Approximate values from a learned model for possibly hypothetical materials (not calculations).

ML-DFT-r2SCAN predicts that YbGaB4 (Cmmm) has an imaginary permittivity ε″ at 633 nm of 12.4.